Neither calculated nor measured, every value below is a machine-learned model's estimate of what the named method would find. Some random noise has been added.

Our surrogate HSE06 estimate of the pair binding strength (energy by which the neutral pair lies below its separate neutral constituents) for the F_Ge substitutional defect next to the H_Si substitutional defect in SiGe, ordered as zinc blende (the real alloy is random) is about 2.72 eV.
Result for rhombohedral LaAlO3 containing the Pt interstitial and Pd at an interstitial site as nearest neighbours, surrogate HSE06 level, binding energy (separated minus paired, all defects neutral): 1.3 eV.
For the Ti-on-La substitution in the first coordination shell of an extra Mn atom between lattice sites in rhombohedral LaAlO3, the pairing energy (isolated neutral defects minus neutral pair, positive if bound) expected from surrogate HSE06 is 3.7 eV.
Within the surrogate HSE06 approximation, the neutral complex binding energy for silicon containing a single Ge atom replacing Si and the Al_Si substitutional defect as nearest neighbours takes the value about 0.2 eV.
Turning to Na at an interstitial site at the junction of Sc3Si5 and SiGe(110) (remark: an idealized interface), the surrogate r2SCAN interfacial segregation energy (energy at the preferred interface site, taking the semiconductor interior as zero) amounts to -0.88 eV.
With the surrogate r2SCAN functional, the dopant segregation energy (best interface site relative to the semiconductor interior, negative if the interface is preferred) for an interstitial W atom at the interface between TaSi2 and Ge(110) (remark: an idealized interface) works out to about -3.51 eV.
